Surrogate-model predictions

Mo2C(010)/CdAs2(100) interface | ML-predicted r²SCAN+rVV10 (remark: this method failed a lab check: work of separation) | work of separation 2.4 J/m²
Fm-3m LiF(100) on Fm-3m RbF(100) | ML-predicted r²SCAN+rVV10 | work of separation 0.34 J/m²
α-W(111)/Na2O(110) interface | ML-predicted r²SCAN+rVV10 (remark: this method failed a lab check: work of separation) | work of separation 2.51 J/m²
Rh2P(110)/YSi(010) interface | ML-predicted r²SCAN+rVV10 | work of separation 3 J/m²